{"formula": "PrMnNi4", "sg": "Cmmm", "xc": "ML-r²SCAN", "bulk modulus [GPa]": 133}
{"formula": "rhodium(111)/magnesium fluoride (100) interface", "xc": "ML-r2SCAN+rVV10 with HSE06 band edges", "electron barrier [eV]": 3.15}
{"formula": "RbLaCO4", "sg": "P4/nmm, no. 129", "xc": "ML-r²SCAN", "electron effective mass [m_e]": 1.47}
{"formula": "Ir2NbZn", "sg": "P4/mmm, no. 123", "xc": "ML-r²SCAN", "estimated band gap [eV]": 0.00}